Estimates, from a fitted model

# ML-estimated modulus of compression [GPa]; ML-estimated linear thermal expansion coefficient [10⁻⁶ K⁻¹]
Zr₄N₃ (zirconium nitride): 206 7.2
Ba₀.₉₂Ni₄Sb₆Ge₆: 93 12
Ta-Al compound Ta₀.₂Al₀.₈: 123 12
Sr-Tb-Bi compound Sr₂TbBi₂: 40.3 15
MgCuGe (magnesium copper germanide): 85 18
CuOs₄Sb₁₂: 109 9
CsHg₂Cl₅ (cesium mercury chloride): 15.0 34
Tb₃Nb₅Cd₂O₁₉ (terbium niobium cadmium oxide): 155 8